Q: What does ML-r²SCAN give for Dy₂In₃Si₂ [C2/m]?
A: The average sound speed v_avg is 2.73 km s⁻¹.

Q: What does ML-r²SCAN give for CrRhN₂ [Pmc2₁]?
A: The average sound speed v_avg is 3.73 km s⁻¹.

Task: estimate the ML-r²SCAN result for Sn5Bi [Cmmm].
Answer: average sound speed v_avg 1.58 km s⁻¹

Task: estimate the ML-r²SCAN result for La₅Ag₂Ga₂ [Cmce].
Answer: average sound speed v_avg 1.48 km s⁻¹

Q: What does ML-r²SCAN give for CrPt₅Ag₂ [I4/mmm]?
A: The average sound speed v_avg is 2.25 km s⁻¹.

Task: estimate the ML-r²SCAN result for Nb₂₈Ni₇AsC₁₄S₃₀ [Amm2].
Answer: average sound speed v_avg 3.84 km s⁻¹

Task: estimate the ML-r2SCAN+rVV10 result for LiAlSnSe4 [I-4].
Answer: average sound speed v_avg 2.14 km s⁻¹

Task: estimate the ML-r²SCAN result for Os4Si3 [Pnma].
Answer: average sound speed v_avg 3.33 km s⁻¹

Q: What does ML-r²SCAN give for Tc₃Mn₃C [Fd3̄m]?
A: The average sound speed v_avg is 3.97 km s⁻¹.

Task: estimate the ML-r2SCAN+U result for CsZnGe21N35F11 [P4mm].
Answer: average sound speed v_avg 3.71 km s⁻¹

Task: estimate the ML-r2SCAN+rVV10 result for C₂₆H₃₀Mg₂N₄O₁₀ [P1].
Answer: average sound speed v_avg 2.51 km s⁻¹

Q: What does ML-r2SCAN+rVV10 give for Ag₃TaSe₂S₂ [Cmm2]?
A: The average sound speed v_avg is 1.53 km s⁻¹.